Output of a DFT surrogate (not calculations).

| Compound | Symmetry | Theory | Remark | Result |
|---|---|---|---|---|
| rhombohedral LuUO4 | No. 166 | ML-r2SCAN+U | - | enthalpy of formation -3.8 eV per atom |
| triclinic KNaGe2P20 | No. 1 | ML-r2SCANh | without LO-TO splitting | ω_max(Γ) 497 cm⁻¹ |
| β-(In0.25Ga0.75)2S3/β-Al0.75In0.25GaO3 interface (substrate: β-Ga2O3(001)) | - | an ML model of a dielectric-dependent hybrid + SOC | this method failed a lab check | valence band offset (β-In0.5Ga1.5S3 relative to β-Al0.75In0.25GaO3) 0.0 eV |
| Cu3Rh/amorphous SiO2 | - | ML-DFT (r2SCAN) | a learned potential made the glass | unrelaxed work of adhesion 0.5 J/m² |
| orthorhombic ScBO2Se | No. 36 | ML-r2SCAN+rVV10 | - | hole effective mass m_p* 0.7 m₀ |
| BaSnSb2S6 | P63/mmc | ML-hybrid DFT (HSE06) | - | high-frequency dielectric constant ε_∞ 7.2 |
| monoclinic BaSrAs(100) slab | No. 11 | ML-r2SCAN+rVV10 | - | work function φ 2.5 eV |
| monoclinic Pr2Te4O15 | No. 14 | ML-r2SCAN+U | 4f levels left out | predicted E_g 2.3 eV |